Calculated results with some random noise added

{"compound": "zinc-blende Si₀.₅Ge₀.₅", "space_group": "F4̄3m, #216", "system": "nearest-neighbor B_Si–Sb_Si pair, long-range-ordered alloy", "method": "approximate HSE06", "remark": "B_Si(-1) can rearrange into a lower defect", "binding energy for B_Si (q = -1) + Sb_Si (q = +1) → (B_Si-Sb_Si) (q = 0) (> 0 is attractive) [eV]": 0.04}
{"compound": "baddeleyite-type HfO₂", "system": "nearest-neighbor Sr_Hf–Liᵢ pair", "method": "approximate HSE06", "binding energy for Sr_Hf (q = -2) + Liᵢ (q = +1) → (Sr_Hf-Liᵢ) (q = -1) (> 0 is attractive) [eV]": 0.61}
{"compound": "Ge", "system": "nearest-neighbor Ga_Ge–Hᵢ pair", "method": "approximate HSE06", "binding energy for Ga_Ge (q = -1) + Hᵢ (q = +1) → (Ga_Ge-Hᵢ) (q = 0) (> 0 is attractive) [eV]": 0.84}
{"compound": "Si", "system": "nearest-neighbor V_Si–Hᵢ pair", "method": "approximate HSE06", "binding energy for neutral pair from neutral constituents (> 0 is attractive) [eV]": 2.56}
{"compound": "InGaZnO₄", "space_group": "P2/m, #10", "system": "nearest-neighbor Mg_Zn–V_Ga pair, long-range-ordered alloy", "method": "approximate HSE06", "remark": "the host may rearrange around Mg_Zn–v_Ga(0); the host may rearrange around v_Ga(0); v_Ga can rearrange into a lower defect", "binding energy for neutral pair from neutral constituents (> 0 is attractive) [eV]": -0.02}
{"compound": "GaN", "system": "nearest-neighbor Mn_Ga–O_N pair", "method": "approximate HSE06", "binding energy for neutral pair from neutral constituents (> 0 is attractive) [eV]": 2.38}
{"compound": "4H-SiC", "space_group": "P6₃mc, #186", "system": "substitutional vanadium impurity at the Si site paired with a C vacancy", "method": "approximate HSE06", "binding energy for vanadium_Si (q = -1) + V_C (q = 0) → (vanadium_Si-V_C) (q = -1) (> 0 is attractive) [eV]": 2.39}
{"compound": "Si₂N₂O", "space_group": "Cmc2₁, #36", "system": "nearest-neighbor B_Si–O_N pair", "method": "approximate HSE06", "binding energy for B_Si (q = -1) + O_N (q = +1) → (B_Si-O_N) (q = 0) (> 0 is attractive) [eV]": 2.16}
{"compound": "CuAu-I ordered InGaAs2", "space_group": "P-4m2", "system": "Si on In's site next to Zn on Ga's site, an ordered alloy", "method": "approximate HSE06", "binding energy for Fermi level at the conduction band minimum (> 0 is attractive) [eV]": 0.28}
{"compound": "BN", "space_group": "F4̄3m, #216", "system": "nearest-neighbor C_N–Mg_B pair", "method": "approximate HSE06", "binding energy for C_N (q = +1) + Mg_B (q = 0) → (C_N-Mg_B) (q = +1) (> 0 is attractive) [eV]": 1.68}
{"compound": "GaAs", "system": "nearest-neighbor Be_Ga–Si_As pair", "method": "approximate HSE06", "binding energy for Be_Ga (q = -1) + Si_As (q = -1) → (Be_Ga-Si_As) (q = -2) (> 0 is attractive) [eV]": -0.83}
{"compound": "AlN", "system": "nearest-neighbor Zr_Al–V_N pair", "method": "approximate HSE06", "binding energy for Zr_Al (q = +1) + V_N (q = +1) → (Zr_Al-V_N) (q = +2) (> 0 is attractive) [eV]": -0.32}